Rough figures, taken from calculations and perturbed at random

| Compound | Symmetry | Case | Theory | Remark | Result |
|---|---|---|---|---|---|
| AlN | - | interstitial Pt with charge 0, wurtzite | approximate r2SCAN | - | migration energy (within the (0 0 1) plane) 1.89 eV |
| GeO2 | - | +2 state of Pt in interstitial configuration, rutile | approximate r2SCAN | - | diffusion barrier (along [0 0 1]) 1.4 eV |
| zinc-blende ZnS | - | Sc(Zn) diffusing via V(Zn) with charge -1 | approximate r2SCAN | - | energy barrier for diffusion (excluding formation) (in all three dimensions) 1.57 eV |
| bulk 2H-WS2 | - | Mo_i, q = 0 | approximate r2SCAN | r2SCAN's barrier changed by -0.24 eV from the smaller supercell to the larger, so it may not be converged in the cell's size; In r2SCAN, at the lowest form or the saddle, the supercell's whole layers have slid past each other by 0.3 Å, which one atom in a real crystal can't cause, so the real barrier may differ | migration energy (within the (0 0 1) plane) 0.57 eV |
| SnO2 | P42/mnm | Ga(Sn) diffusing via V(Sn) carrying total charge -5, rutile | approximate r2SCAN | r2SCAN's barrier changed by -0.32 eV from the smaller supercell to the larger, so it may not be converged in the cell's size; The guest and the vacancy have formal charges of one sign, so they may repel, and be kept together only by the definition | rate-limiting migration barrier (along [0 0 1]) 2.25 eV |
| zinc-blende GaSb | - | N in interstitial configuration in the -1 charge state | approximate r2SCAN | r2SCAN's barrier changed by -0.35 eV from the smaller supercell to the larger, so it may not be converged in the cell's size; The final single points moved r2SCAN's barrier by +0.31 eV, so it depends on the k-points, or on which electronic state a run finds | rate-limiting migration barrier (in all three dimensions) 0.86 eV |
| zinc-blende InP | - | interstitial B atom carrying total charge +3 | approximate r2SCAN | The lowest form's or the saddle's largest moves, in the smaller cell and then in HSE06, add up to over 0.8 Å, so HSE06's value is less sure | migration barrier (in all three dimensions) 1.46 eV |
| GaN | P63mc | Ta(i), q = +2, wurtzite, unpaired electrons: 1 | approximate r2SCAN | - | migration barrier (within the (0 0 1) plane) 0.95 eV |
| HfO2 | P21/c | Hf-site Al with an adjacent Hf vacancy [-5], monoclinic | approximate r2SCAN | The guest and the vacancy have formal charges of one sign, so they may repel, and be kept together only by the definition | rate-limiting migration barrier (along [0 0 1]) 1.67 eV |
| Ga2O3 | - | interstitial As atom, q = +5, β-phase | approximate r2SCAN | r2SCAN's barrier changed by +0.31 eV from the smaller supercell to the larger, so it may not be converged in the cell's size; In r2SCAN a form with the displaced host atom further from the guest, or the host further rearranged, lies up to 0.4 eV below the lowest compact form | kinetic barrier to long-range diffusion (along [0 0 1]) 1.72 eV |
| zinc-blende CdTe | - | substitutional Ca on the Cd sublattice diffusing with a Cd vacancy in charge state -2 | approximate HSE06 | - | activation energy for migration (in all three dimensions) 0.93 eV |
| crystalline InGaZnO4, with Ga and Zn ordered in rows | - | As on interstitial sites carrying total charge +3 | approximate HSE06 | - | long-range migration barrier (along [0 1 0]) 1.46 eV |
| YOF | - | C_i in the +4 charge state, rhombohedral | approximate HSE06 | In r2SCAN a form with the displaced host atom further from the guest, or the host further rearranged, lies up to 0.2 eV below the lowest compact form; In r2SCAN the search met a form with two or more host atoms on other elements' sites, 1.8 eV under the path's top | migration energy (within the (0 0 1) plane) 1.23 eV |
| AlAs | F-43m | Hf_Al + V_Al complex, q = -2, zinc-blende | approximate HSE06 | - | kinetic barrier to long-range diffusion (in all three dimensions) 1.55 eV |
| Sc2O3 | Ia-3 | migration of interstitial K, bixbyite, charge +1 | approximate r2SCAN | - | migration barrier (in all three dimensions) 1.55 eV |
| TiN | Fm-3m | vacancy-assisted O on N sites (with V_N), rock-salt | approximate r2SCAN | - | migration barrier (in all three dimensions) 3.83 eV |
| Y2O3 | - | N_O–V_O pair in the -1 charge state, bixbyite | approximate r2SCAN | At the highest saddle the closed shell isn't the lowest electronic state | long-range migration barrier (in all three dimensions) 2.5 eV |
| Si | Fd-3m | mobile interstitial Ta with charge 0, diamond-cubic, unpaired electrons: 1 | approximate HSE06 | If the spin changes on the way, to 3 unpaired electrons, the barrier in r2SCAN could be as low as 2.43 eV; If the spin changes on the way, to 3 unpaired electrons, the barrier in HSE06 could be as low as 2.36 eV | energy barrier for diffusion (excluding formation) (in all three dimensions) 2.86 eV |
| fluorite-type CoSi2 | - | He interstitial | approximate r2SCAN | - | migration barrier (in all three dimensions) 2.64 eV |
| TaC | Fm-3m | interstitial F, rock-salt | approximate r2SCAN | - | migration energy (in all three dimensions) 1.3 eV |
| zinc-blende GaP | - | interstitial Ta atom [+2], unpaired electrons: 3 | approximate r2SCAN | If the spin changes on the way, to 1 unpaired electrons, the barrier in r2SCAN could be as low as 1.89 eV; If the spin changes on the way, to 1 unpaired electrons, the barrier in HSE06 could be as low as 2.06 eV | migration barrier (in all three dimensions) 2.04 eV |
| SiC | F-43m | migration of interstitial potassium, 3C, charge +1, unpaired electrons: 2 | approximate r2SCAN | If the spin changes on the way, to 0 unpaired electrons, the barrier in r2SCAN could be as low as 1.42 eV; If the spin changes on the way, to 0 unpaired electrons, the barrier in HSE06 could be as low as 1.24 eV | rate-limiting migration barrier (in all three dimensions) 1.74 eV |
| La2O3 | P-3m1 | Be_La with a neighbouring V_La, q = -4, hexagonal | approximate r2SCAN | The guest and the vacancy have formal charges of one sign, so they may repel, and be kept together only by the definition | hopping barrier for long-range diffusion (within the (0 0 1) plane) 0.62 eV |
| CaF2 | Fm-3m | interstitial Mg atoms [+2], fluorite-type | approximate r2SCAN | - | hopping barrier for long-range diffusion (in all three dimensions) 1.99 eV |